Estimates for ideal, clean interfaces

Calculations on the cubic Na2Te(110)/tetragonal InGaP2(100) [zincblende (110)] interface with ML-estimated r2SCAN+rVV10 yield an interfacial work of separation of 0.5 J/m2.
With ML-estimated r2SCAN+rVV10, we obtain for Pm-3m YAg(100) on C2221 Y3TaO7(010) (remark: this method failed a lab check: work of separation) an interfacial work of separation of 1.6 J/m2.